interface of β-(In$_{0.25}$Ga$_{0.75}$)$_{2}$O$_{3}$ with β-(In$_{0.125}$Ga$_{0.875}$)$_{2}$O$_{3}$, coherently strained to (010)-oriented β-Ga$_{2}$O$_{3}$ by an ML model of a dielectric-dependent hybrid + SOC (remark: this method failed a lab check) => valence-band edge of β-In$_{0.5}$Ga$_{1.5}$O$_{3}$ above that of β-In$_{0.25}$Ga$_{1.75}$O$_{3}$ 0.08 eV
interface of β-(Al$_{0.75}$Ga$_{0.25}$)$_{2}$O$_{3}$ with β-Al$_{0.25}$In$_{0.25}$Ga$_{1.5}$O$_{3}$, coherently strained to ($\bar{2}$01)-oriented β-Al$_{2}$O$_{3}$ by an ML model of a dielectric-dependent hybrid + SOC (remark: this method failed a lab check) => valence-band edge of β-Al$_{1.5}$Ga$_{0.5}$O$_{3}$ above that of β-Al$_{0.25}$In$_{0.25}$Ga$_{1.5}$O$_{3}$ -0.59 eV
interface of β-(Al$_{0.75}$Ga$_{0.25}$)$_{2}$O$_{3}$ with β-Al$_{0.75}$In$_{0.5}$Ga$_{0.75}$O$_{3}$, coherently strained to ($\bar{2}$01)-oriented β-Al$_{0.75}$Ga$_{1.25}$O$_{3}$ by an ML model of a dielectric-dependent hybrid + SOC (remark: this method failed a lab check) => valence-band edge of β-Al$_{1.5}$Ga$_{0.5}$O$_{3}$ above that of β-Al$_{0.75}$In$_{0.5}$Ga$_{0.75}$O$_{3}$ -0.75 eV
interface of La$_{0.5}$Bi$_{0.5}$ScO$_{3}$ with Sr$_{0.5}$Ca$_{0.5}$Hf$_{0.25}$Sn$_{0.75}$O$_{3}$, coherently strained to (001)-oriented BaSn$_{0.25}$Ti$_{0.75}$O$_{3}$ by an ML model of a dielectric-dependent hybrid + SOC (remark: this method failed a lab check) => valence-band edge of La$_{0.5}$Bi$_{0.5}$ScO$_{3}$ above that of Sr$_{0.5}$Ca$_{0.5}$Hf$_{0.25}$Sn$_{0.75}$O$_{3}$ 1.51 eV
interface of LaAl$_{0.75}$Lu$_{0.25}$O$_{3}$ with CaZr$_{0.75}$Ti$_{0.25}$O$_{3}$, coherently strained to (001)-oriented La$_{0.5}$Bi$_{0.5}$Al$_{0.25}$Sc$_{0.75}$O$_{3}$ by an ML model of a dielectric-dependent hybrid + SOC (remark: this method failed a lab check) => valence-band edge of LaAl$_{0.75}$Lu$_{0.25}$O$_{3}$ above that of CaZr$_{0.75}$Ti$_{0.25}$O$_{3}$ 0.55 eV
calcium titanate/BiGa$_{0.5}$Al$_{0.5}$O$_3$, pseudomorphic on SrSn$_{0.25}$Ti$_{0.75}$O$_3$(001) by an ML model of a dielectric-dependent hybrid + SOC (remark: this method failed a lab check) => valence-band edge of CaTiO$_{3}$ above that of BiAl$_{0.5}$Ga$_{0.5}$O$_{3}$ -0.73 eV
interface of β-(Al$_{0.375}$Ga$_{0.625}$)$_{2}$O$_{3}$ with β-Al$_{1.25}$In$_{0.25}$Ga$_{0.5}$O$_{3}$, coherently strained to (010)-oriented β-Al$_{0.25}$Ga$_{1.75}$O$_{3}$ by an ML model of a dielectric-dependent hybrid + SOC (remark: this method failed a lab check) => valence-band edge of β-Al$_{0.75}$Ga$_{1.25}$O$_{3}$ above that of β-Al$_{1.25}$In$_{0.25}$Ga$_{0.5}$O$_{3}$ 0.16 eV
interface of BiIn$_{0.75}$Lu$_{0.25}$O$_{3}$ with BaSnO$_{3}$, coherently strained to (001)-oriented SrTiO$_{3}$ by an ML model of a dielectric-dependent hybrid + SOC (remark: this method failed a lab check) => valence-band edge of BiIn$_{0.75}$Lu$_{0.25}$O$_{3}$ above that of BaSnO$_{3}$ 1.69 eV
interface of PbSnO$_{3}$ with KNbO$_{3}$, coherently strained to (001)-oriented Ba$_{0.5}$Ca$_{0.5}$Hf$_{0.75}$Ge$_{0.25}$O$_{3}$ by an ML model of a dielectric-dependent hybrid + SOC (remark: this method failed a lab check) => valence-band edge of PbSnO$_{3}$ above that of KNbO$_{3}$ 0.30 eV
interface of KTa$_{0.5}$Sb$_{0.5}$O$_{3}$ with Ba$_{0.5}$Sr$_{0.5}$Zr$_{0.5}$Sn$_{0.5}$O$_{3}$, coherently strained to (001)-oriented La$_{0.5}$Y$_{0.5}$ScO$_{3}$ by an ML model of a dielectric-dependent hybrid + SOC (remark: this method failed a lab check) => valence-band edge of KTa$_{0.5}$Sb$_{0.5}$O$_{3}$ above that of Ba$_{0.5}$Sr$_{0.5}$Zr$_{0.5}$Sn$_{0.5}$O$_{3}$ 0.06 eV
BaTiO3/PbTiO3 on Ba0.5Pb0.5TiO3(001) by an ML model of a dielectric-dependent hybrid + SOC (remark: this method failed a lab check) => valence-band edge of BaTiO$_{3}$ above that of PbTiO$_{3}$ -0.87 eV
interface of LaLuO$_{3}$ with SrZr$_{0.25}$Ti$_{0.75}$O$_{3}$, coherently strained to (001)-oriented BaTiO$_{3}$ by an ML model of a dielectric-dependent hybrid + SOC (remark: this method failed a lab check) => valence-band edge of LaLuO$_{3}$ above that of SrZr$_{0.25}$Ti$_{0.75}$O$_{3}$ 0.39 eV